These calculated values have been blurred a little, so none is exact

monoclinic HfO2 (P21/c), Lu on Hf's site next to a vacancy of O by approximate hybrid DFT (HSE06) => association energy for Lu_Hf⁻ + Vac_O⁰ → (Lu_Hf-Vac_O)⁻ (isolated defects minus complex) -0.46 eV
GaN (P63mc), Ta migration by the interstitial mechanism, wurtzite, charge +3 by approximate hybrid DFT (HSE06) (remark: In r2SCAN a form with the displaced host atom further from the guest, or the host further rearranged, lies up to 0.2 eV below the lowest compact form) => migration barrier within the (0 0 1) plane 1.48 eV
monoclinic ZrO2 (P21/c), Al on Zr's site next to interstitial H by approximate hybrid DFT (HSE06) => association energy for Fermi level at the conduction band minimum (isolated defects minus complex) -0.1 eV
θ-alumina (#12), interstitial Hf diffusion, q = +2 by approximate hybrid DFT (HSE06) (remark: r2SCAN's barrier changed by +0.30 eV from the smaller supercell to the larger, so it may not be converged in the cell's size) => migration barrier along [0 1 0] 2.25 eV